Sr(001) on Re-ended ReB2(0001) (rhenium diboride structure) by ML-r2SCAN+rVV10 (remark: this method failed a lab check) → work of separation W_sep 1.8 J m⁻²
CsRhBa₃ (P2₁/m) by ML-r2SCAN meta-GGA → bulk modulus 9 GPa